About these data: all values are estimated by a machine-learned model of the named method and are neither calculated nor measured. Some random noise has been added.

ML-estimated r2SCAN+rVV10 puts the interfacial work of separation for VSi-ended V3Si(001) (A15 structure) coated with In(101), with Cl at an areal density of 12.8 nm^-2 at the boundary (remark: this method has passed no lab check, and failed one on pairs that react) at 1.3 J/m2.
In the case of substitutional Zr on the Si site immediately neighbouring one N atom in an interstitial position in silicon, the pair stabilization energy (energy saved by combining two neutral defects into a neutral complex) from ML-estimated HSE06 is 2.1 eV.
Going by ML-estimated HSE06, the complex binding energy (sum of the two neutral formation energies minus that of the neutral pair) for a pair of adjacent defects in silicon comprising interstitial Na and an extra Pt atom between lattice sites should be about 1.3 eV.
The value we adopt for the ML-estimated r2SCAN segregation energy (energy change on moving the dopant from inside the semiconductor to its most stable interface site) of an interstitial C atom at an interface site in the amorphous Ta0.7La0.3O2.2/Si(001) stack (remark: an idealized interface; a learned potential made the glass) is -1.35 eV.
The ML-estimated HSE06 prediction for the defect-defect binding energy of a single Al interstitial with substitutional Br on the Si site as its nearest neighbour in SiGe (remark: all defects neutral) is about 2.9 eV.
The ML-estimated HSE06 value of the interstitial-to-cluster binding energy for silicon containing interstitial Ti attached to the dopant-decorated vacancy Zn2V (remark: all defects neutral) is about 2.14 eV.
Next is Rh(111) on Si3N4(0001) (α-silicon nitride structure) with 0.44 ML of Cl where the two meet (remark: this method failed its lab check), where ML-estimated r2SCAN+rVV10 puts the relaxed work of separation (impurity left on the energetically preferred surface) at about 0.6 J/m².
When the TiAl(101)/Hf-ended orthorhombic perovskite-type SrHfO3(101) stack with Cl impurities at 2.3e14 cm⁻² between the layers (remark: this method failed a lab check: a work of adhesion's change between two substrates) is treated with ML-estimated r2SCAN+rVV10, the separation energy per unit area (after relaxation, impurity kept on the side that minimizes the energy) is 0.56 J/m2.
Next is La2O3 containing Re substituting for La and substitutional Be on the La site as nearest neighbours, where ML-estimated HSE06 puts the defect-pair binding energy (all species neutral, positive for attraction) at 1.11 eV.
Within ML-estimated HSE06, the neutral-pair binding energy for interstitial Cu next to C occupying one O site in monoclinic HfO2 comes to 4.3 eV.
